ML-DFT-r2SCAN predicts that Ni3Ca2Ge2 (C2/m, #12) has a plasma frequency of 3.58 eV.

ML-r2SCAN+U gives MoThBa2O6 (I4/m, #87) a formation energy of -3.18 eV per atom.